* BiSb3Te6 (Cm, no. 8), nitrogen-for-tellurium substitution (N_Te): ML-HSE06 (remark: further charges may be stable) acceptor ionization energy (-/0) 0.0 eV
* Al2Mg3O12Si3 (Ia-3d, no. 230), beryllium-for-aluminum substitution (Be_Al): ML-r²SCAN with HSE06 band edges (remark: further charges may be stable) acceptor ionization energy (-/0) 1.8 eV
* Al2HfO7Sr2 (P-42_1m, no. 113), magnesium-for-aluminum substitution (Mg_Al): ML-DD-RSH-CAM (remark: further charges may be stable) acceptor ionization energy (-/0) 2.7 eV
* Ag3BO3 (R-3c, no. 167), native oxygen interstitial (O_i): ML-HSE06 (remark: further charges may be stable) acceptor ionization energy (-/0) 1.2 eV
* As4MgSn2Zn (I-4, no. 82), lithium-for-magnesium substitution (Li_Mg): ML-HSE06 (remark: further charges may be stable) acceptor ionization energy (-/0) 0.0 eV
* LaO9Ta3 (C2/m, no. 12), tungsten-for-tantalum substitution (W_Ta): ML-DD-RSH-CAM (remark: further charges may be stable) acceptor ionization energy (-/0) 4.6 eV
* Si16OS31 (C2), N on S's site: ML-r²SCAN with HSE06 band edges (remark: further charges may be stable) acceptor ionization energy (-/0) 1.1 eV
* HgZn4Se5 (R3m), Se vacancy: ML-HSE06 (remark: further charges may be stable) acceptor ionization energy (-/0) 1.5 eV
* MnO2 (R3m, no. 160), oxygen vacancy (V_O): ML-r²SCAN+rVV10 with HSE06 band edges (remark: further charges may be stable) acceptor ionization energy (-/0) 2.0 eV
* Al2Cu2SSe3 (C2, no. 5), magnesium-for-aluminum substitution (Mg_Al): ML-r²SCAN with HSE06 band edges (remark: further charges may be stable) acceptor ionization energy (-/0) 0.1 eV
* P4SiSnZn2 (I-4, no. 82), phosphorus vacancy (V_P): ML-r²SCAN with HSE06 band edges (remark: further charges may be stable) acceptor ionization energy (-/0) 1.3 eV
* Hf3Cd2SnO12 (P1), Hf vacancy: ML-r²SCAN with HSE06 band edges (remark: further charges may be stable) acceptor ionization energy (-/0) 1.4 eV